* Gd4NS3Cl3 (P6_3mc), calculated at 300 K: ML-r²SCAN four phonon percent of heat carrying phonons scattering 21
* La-Cu-In-Al compound La3Cu2InAl3 (P-62m): ML-r²SCAN predicted band gap with spin-orbit coupling 0.0 eV